Estimates, from a fitted model

ML-estimated bulk modulus [GPa]
NOV: 120
Ru₃Zr (space group Pm3̄m): 230
HgS2: 46
BaMnPd2 (space group Cmce): 61
AsFe₃: 120
GaO₆Pr₃: 130
Al₂O₇Ti₂: 150
Si₀.₁₉Ge₀.₈₁: 79